Values estimated by a neural network for real and hypothetical materials:

Hf9Re4As in P-3m1 by ML-r²SCAN → highest plasma frequency ωp in any direction 2.21 eV